Estimates, from a fitted model

# ML-estimated mean atomic volume [Å³]
Au5Y (#191), 19.1
Ce5Sn3Cl, 29
MgNiF4, 11.0
Br4Cr2O14Te, 16.9
Eu2O11Se4, 15.0
Al2Cu2Eu (#139), 18.5
Co4Nd8O21Sr5, 14.1
Br2Ga6H4N2Ni, 16.2
Si7Mo3 (Cmcm), 13.4
I2Tm (#164), 36
SeInC2H6Cl3, 15.9
Ba2Cl2O, 28
K5O16W4Y, 16.9
MoO2Pd, 11.9
HO13Rb3ReS2, 16.5
V2Ag4Se6SF6, 19.3